Sc4Pd3Ga [R-3m] was studied in ML-r2SCAN, where its bare intraband plasma frequency ħω_p equals 4.61 eV.
Ru8Mg3P8 [P4/mmm, tetragonal] was studied in ML-r2SCAN, where its bare intraband plasma frequency ħω_p equals 2.71 eV.
MnHfGe [P-62m, hexagonal] was studied in ML-r2SCAN, where its bare intraband plasma frequency ħω_p equals 2.25 eV.
Y3Nb2Al9 [Immm] was studied in ML-r2SCAN, where its bare intraband plasma frequency ħω_p equals 2.44 eV.
Within ML-r2SCAN, Os4TaHf5 [P4/mmm, tetragonal] is found to have a bare intraband plasma frequency ħω_p of 4.38 eV.
Within ML-r2SCAN, ZnPd9V2 [P4/mmm, tetragonal] is found to have a bare intraband plasma frequency ħω_p of 3.38 eV.
Within ML-r2SCAN, ZnLa3 [P4/mmm, tetragonal] is found to have a bare intraband plasma frequency ħω_p of 3.71 eV.
Within ML-r2SCAN, InRh2Th [P6_3/mmc, hexagonal] is found to have a bare intraband plasma frequency ħω_p of 4.14 eV.
Within ML-r2SCAN, NbAuNiTi [F-43m, cubic] is found to have a bare intraband plasma frequency ħω_p of 4.13 eV.
Within ML-r2SCAN, CuCoFe2S [P4/mmm, tetragonal] is found to have a bare intraband plasma frequency ħω_p of 3.85 eV.
Within ML-r2SCAN, SnGa4B2 [P63/m] is found to have a bare intraband plasma frequency ħω_p of 6.05 eV.
Within ML-r2SCAN, MgIr3Y2Ge4 [P-4m2, tetragonal] is found to have a bare intraband plasma frequency ħω_p of 4.20 eV.
Within ML-r2SCAN, Ca3Mn3Zn7Ga3Rh [P-4m2] is found to have a bare intraband plasma frequency ħω_p of 3.37 eV.
Within ML-r2SCAN, AgZn4Ge4 [I4/mmm] is found to have a bare intraband plasma frequency ħω_p of 8.08 eV.
Within ML-r2SCAN, CoNi12B5 [Immm, orthorhombic] is found to have a bare intraband plasma frequency ħω_p of 2.76 eV.
Within ML-r2SCAN, Ba2Pd3CuIn4 [P-4m2] is found to have a bare intraband plasma frequency ħω_p of 4.27 eV.